# Approximate values from a learned model for possibly hypothetical materials (not calculations)

ML-r2SCAN predicts that InPd2Sc2 [#71] has a plasma frequency of 3.99 eV.
ML-r2SCAN gives Ga3Pt2Rh3V4 [#119] a plasma frequency of 2.16 eV.